Estimates, from a fitted model

Columns: ML-estimated fundamental band gap [eV]; ML-estimated formation enthalpy [eV per atom]; ML-estimated indentation hardness [GPa]; ML-estimated mean atomic volume [Å³]; ML-estimated thermal conductivity λ [W/(m K)]
Al$_{0.31}$Ga$_{0.69}$P: 2.4 -0.60 8.2 20 29.6
Al$_{2}$O$_{7}$Se$_{2}$: 5.4 -2.05 5.5 12.7 3.15
K2TeBr1.82Cl4.18: 2.3 -1.32 0.71 31 0.54
Ge$_{2}$Li$_{2}$MnTe$_{6}$: 0.61 -0.48 1.55 29 1.02
O$_{9}$SeSnV$_{2}$: 2.7 -1.84 4.40 14.1 2.49
Nd2Hf0.08Zr0.92Te5: 0.34 -1.45 2.32 29 1.13
Tc$_{0.3}$Se$_{0.7}$Br$_{4}$: 1.8 -0.31 0.72 32 0.68
Al$_{2}$Ba$_{3}$S$_{16}$Sb$_{4}$: 2.4 -1.01 1.84 26 0.83
Cu$_{2}$Zn$_{0.46}$Cd$_{0.54}$SnS$_{4}$: 1.4 -0.55 2.78 21 2.80
CsSe$_{4}$Tb: 1.7 -1.35 1.81 30 0.85
Cd$_{3}$Na$_{2}$Sn$_{2}$Te$_{8}$: 1.1 -0.48 1.16 34 0.60
BiOPrSe$_{2}$: 0.72 -1.74 1.92 24 1.40
EuO2SiS4: 2.1 -1.69 3.66 20 2.46
AgDyGeSe$_{4}$: 1.7 -0.93 2.40 25 0.67
Li0.03Na0.97BeAs: 1.6 -0.47 4.30 18.9 10.2
I-42m Zn$_{0.1}$Mn$_{0.9}$Ga$_{2}$Se$_{4}$: 2.5 -0.79 2.52 25 2.80